Approximate values: calculated results with some random noise added.

We consider diffusion of molybdenum-site gold via molybdenum vacancies in molybdenum, for which the approximate DFT-r2SCAN solute-vacancy binding energy (positive if they attract) is about 0.7 eV.
For a system consisting of the Al-on-Ge substitutional defect in the amorphous Ti0.50(Si,Ge)0.50 overlayer on Si0.5Ge0.5 (contact sample 3, site 13, neighbouring atoms: 8 Ti and 1 Si), the approximate HSE06 (VASP, unrelaxed, k points: 2) shift of the electron barrier is about 0.06 eV.
For W3Cd on a-SiO2 (remark: a learned potential made the glass), we find the approximate DFT-r2SCAN unrelaxed work of separation to be about 1.1 J/m².
In this work, the partition energy (inside Al0.5Ga0.5As less inside GaAs) for a substitutional Mn impurity (Al or Ga site) at the Al0.5Ga0.5As/GaAs(001) interface (1.56×10¹⁴/cm²) at the approximate DFT-r2SCAN level is about 0.14 eV.
Entry for Ir2Si (001)/CaCd2As2 (0001) (remark: this method failed a lab check: a barrier's change between two metals on one substrate): approximate r2SCAN+rVV10 with HSE06 band edges electron barrier = 0.3 eV.
Estimated metastable transition level above valence band (+2/+1) for N_O–N_O in anatase titanium dioxide (remark: a level of N_O–N_O may be missing) (approximate DFT-HSE06): about 3.1 eV.
